# Output of a DFT surrogate for possibly hypothetical materials (not simulated directly)

ML-r2SCAN run on CaPd7Co4 [P-1] finished: density of electronic states at ε_F = 0.60 per eV per atom
ML-r2SCAN run on FrPtIn [P-62m] finished: density of electronic states at ε_F = 0.44 per eV per atom
ML-r2SCAN run on SrY2Ir9 [R-3m] finished: density of electronic states at ε_F = 0.9 per eV per atom
ML-r2SCAN run on ordered HfAl0.875Ga0.125FeCu [Cmmm] finished: density of electronic states at ε_F = 0.48 per eV per atom
ML-r2SCAN run on NbAgIn2 [P4/mmm] finished: density of electronic states at ε_F = 0.25 per eV per atom
ML-r2SCAN run on LaSc4Ga5 [P-1] finished: density of electronic states at ε_F = 0.61 per eV per atom
ML-r2SCAN run on IrRhGe2 [Pmn21] finished: density of electronic states at ε_F = 0.49 per eV per atom
ML-r2SCAN run on Y3Ga4Ni2SnPd3Au4 [P4/nmm] finished: density of electronic states at ε_F = 0.48 per eV per atom
ML-r2SCAN run on YAs2 [P3] finished: density of electronic states at ε_F = 0.053 per eV per atom
ML-r2SCAN run on Ta3HfB2As2 [P3m1] finished: density of electronic states at ε_F = 0.29 per eV per atom
ML-r2SCAN run on La2Au4B3Zn [P-4m2] finished: density of electronic states at ε_F = 0.51 per eV per atom
ML-r2SCAN run on DyRhPd4 [F-43m] finished: density of electronic states at ε_F = 0.9 per eV per atom
ML-r2SCAN run on CaCo2NiC [P4/mmm] finished: density of electronic states at ε_F = 0.21 per eV per atom
ML-r2SCAN run on NdPtPd [P-62m] finished: density of electronic states at ε_F = 0.30 per eV per atom
ML-r2SCAN run on Ce3U2In3MoRu12 [R-3m] finished: density of electronic states at ε_F = 0.8 per eV per atom
ML-r2SCAN run on Y6ThIr6 [I4mm] finished: density of electronic states at ε_F = 0.45 per eV per atom